Machine-learning estimates, not calculations

Formula & Case & Theory & Result \\
\hline
AlN & Y_Al–C_i complex & estimated HSE & binding energy for Y_Al^{0} + C_i^{+4} → (Y_Al-C_i)^{+4} (energy cost of separating the pair) 0.47 eV \\
GaAs & Zr_Ga–Cu_i complex & ML-estimated HSE & binding energy for Zr_Ga^{+1} + Cu_i^{-1} → (Zr_Ga-Cu_i)^{0} (energy cost of separating the pair) 0.69 eV \\